amorphous SiO2/HfO2 with an oxide layer of 75% La and 25% W; ML-r2SCAN meta-GGA (remark: a learned potential made the glass; this method failed a lab check; the HfO2 is largely crystalline); shift in threshold voltage -0.503 V